| Formula | Symmetry | Method | Result |
|---|---|---|---|
| AlInNiSe3O | Imma | ML-r2SCAN+U | volume dependence of the magnetic moment, ∂ln m/∂ln V 0.25 |
| Ru3Sc3GeP2 | P-62m, hexagonal | ML-DFT (r2SCAN) | longitudinal sound velocity 6.75 km/s |
| Au2CuNi3 | Cmmm, orthorhombic | ML-DFT (r2SCAN) | ε″ (interband, 1.5 eV) 23.1 |
| PbTc3Co3AlO12 | Pc, monoclinic | ML-r2SCAN+U | valence-band separation E_v1 − E_v2 within the VBM spin channel 0.009 eV |
| Al6MnB13 | Pm-3m, cubic | ML-DFT (r2SCAN) | ε″ (interband, 0.75 eV) 25.1 |
| Ag3Pd4Ta | I4/mmm, tetragonal | ML-DFT (r2SCAN) | max. plasma freq. 4.05 eV |
| MnNiLaCa | Amm2, orthorhombic | ML-DFT (r2SCAN) | bulk modulus −V(∂P/∂V) 39 GPa |
| PaNaN2 | R-3m, rhombohedral | ML-hybrid DFT (HSE06) | predicted smallest direct gap 3.60 eV |
| VHf3Y5BaN10 | P21/m, monoclinic | ML-DFT (r2SCAN) | ε″ (interband, 0.5 eV) 19.3 |
| Cu2As3 | C2/m | ML-DFT (r2SCAN) | elastic constant C66 31.0 GPa |
| BeFeThH2 | P63/mmc, hexagonal | ML-DFT (r2SCAN) | atomization energy per atom 4.00 eV atom⁻¹ |
| W2N3 (ditungsten trinitride) | P21/c, monoclinic | ML-DFT (r2SCAN) | max. plasma freq. 1.20 eV |